CaYIrPd (F4̄3m) by ML-DFT-r2SCAN → volume-normalised absorption cross-section of a small spherical particle in water over 700–1350 nm 4.0 μm²/μm³